Surrogate-model predictions

ML-estimated r²SCAN+rVV10 gives YGe (111)/HoN (100) (remark: this method failed a lab check: work of separation) a work of separation of 1.34 J/m².